Wherever a method is named below, the value is a machine-learned estimate of what it would give, not a calculation or measurement. Some random noise has been added.

At the surrogate r2SCAN level, the segregation energy (energy change on moving the dopant from inside the semiconductor to its most stable interface site) for substitutional Sn sitting between the Y3Si5 (AlB2 type with ordered vacancies) film and the Ge(111) surface (remark: an idealized interface) is about -0.32 eV.
At the surrogate r2SCAN level, the interfacial segregation energy (energy at the preferred interface site, taking the semiconductor interior as zero) for the C_i defect where Li meets Si(001) (remark: an idealized interface) is -2.4 eV.
With the surrogate r2SCAN functional, the dopant segregation energy for an interstitial Nb atom at an interface site in the amorphous SrO/SiGe(001) stack (remark: an idealized interface; a learned potential made the glass) works out to -2.0 eV.
In this work, the interface segregation energy (referenced to the dopant inside the semiconductor, negative if the best interface site attracts it) for the ScNiSi/Si(001) heterointerface hosting B at a site normally held by Si (remark: an idealized interface) at the surrogate r2SCAN level is -0.9 eV.
The entry for an extra Co atom between lattice sites at the buried interface of Re-covered Si(111) (remark: an idealized interface) records the surrogate r2SCAN minimum segregation energy (interface minus semiconductor interior, at the most favourable site) as -3.1 eV.
The surrogate r2SCAN functional places the best-site segregation energy for Fe at an interstitial site at the boundary between Si(001) and a film of amorphous Zr0.9Y0.1O1.95 (remark: an idealized interface; a learned potential made the glass) at about -0.2 eV.
Question: For the amorphous HfO1.22N0.52/SiGe(001) heterointerface hosting the Nb_i defect (remark: an idealized interface; a learned potential made the glass), what is the interface segregation energy (referenced to the dopant inside the semiconductor, negative if the best interface site attracts it) in surrogate r2SCAN? Answer: -1.1 eV.
For the In_Si substitutional defect at the interface between GdSi2 and Si(110) (remark: an idealized interface), we find the surrogate r2SCAN segregation energy (minimum dopant energy over interface sites minus its energy within the semiconductor) to be -1.73 eV.
